Estimates for ideal, clean interfaces

compound; functional; remark; work of separation per unit area [J/m2]
BaMoO3(110) (Pm-3m) grown on Ca2SiO4(100) (Pnma); ML-r2SCAN+rVV10; this method failed a lab check: work of separation; 0.91
Ta(110) (Im-3m) grown on ScS(100) (Fm-3m); ML-r2SCAN+rVV10; -; 2.27
NdSb(100) (Fm-3m) grown on CaS(100) (Fm-3m); ML-r2SCAN+rVV10; this method failed a lab check: work of separation; 0.42
Hf2Ge(101) (I4/mcm) grown on Nb3Si(100) (P42/n); ML-r2SCAN+rVV10; -; 3.43
Ir(100) (Fm-3m) grown on CoO(100) (Fm-3m); ML-r2SCAN+rVV10; this method failed a lab check: work of separation; 1.67
ScS(100) (Fm-3m) grown on ZrO2(100) (Pca21); ML-r2SCAN+rVV10; this method failed a lab check: work of separation; 1.79
P63/mmc NiSb(10-10) on P4/nmm ZrS(001); ML-r2SCAN+rVV10; -; 0.59
Cr5B3(112) (I4/mcm) grown on CaZn2As2(10-11) (P-3m1); ML-r2SCAN+rVV10; this method failed a lab check: work of separation; 2.4
Co2Al9(001) (P21/c) grown on Ti8C5(01-12) (R-3m); ML-r2SCAN+rVV10; -; 3.22
NiSi(001) (Pnma) grown on CaGeN2(110) (I-42d); ML-r2SCAN+rVV10; this method failed a lab check: work of separation; 2.44
Te2O5(10-1) (P21) grown on InSe(0001) (P-6m2); ML-r2SCAN+rVV10; -; 0.21
HfSi(001) (Pnma) grown on Al2O3(01-12) (R-3c); ML-r2SCAN+rVV10; this method failed a lab check: work of separation; 1.02